compound & symmetry & theory & effective mass of a hole (m*$_h$) [m₀] \\
\hline
CoTi$_3$V$_2$(PO$_4$)$_6$ & P1 & ML-r2SCAN+U & 34 \\
C$_{12}$H$_{12}$Sn$_3$N$_8$ & P$\bar{1}$ & ML-r2SCAN+rVV10 & 4.2 \\
Mg$_3$(AsO$_4$)$_2$·H$_2$O & P2$_1$/c & ML-DFT-r2SCAN & 8.2 \\
Lu2YScC3 & P2221 & ML-DFT-r2SCAN & 0.54 \\
Sc$_2$TeSe$_2$ & Immm & ML-r2SCAN+rVV10 & 0.33 \\
Al2GaInO6 & C2/c, no. 15 & ML-r2SCAN+rVV10 & 2.71 \\
Ge22H30In6S2 & P-1 & ML-r2SCAN+rVV10 & 0.92 \\
CdGaSbS & R3m & ML-DFT-r2SCAN & 0.297 \\
BeBi2At2O9 & P-1 & ML-DFT-r2SCAN & 2.08 \\
GdNbSiN$_4$ & P2$_1$ & ML-DFT-r2SCAN & 1.51 \\
Ac$_2$FeAlO$_6$ (actinium iron aluminum oxide) & R32 & ML-r2SCAN+U & 2.21 \\
PrFeUO$_6$ (praseodymium iron uranium oxide) & P$\bar{3}$1c & ML-r2SCAN+U & 3.5 \\